Values estimated by a neural network for possibly hypothetical materials (not simulated directly)

Task: estimate the ML-DFT-PBEsol result for SiB4Sb3 in I-42m.
Answer: electrical resistivity at 300 K 15.8 uOhm cm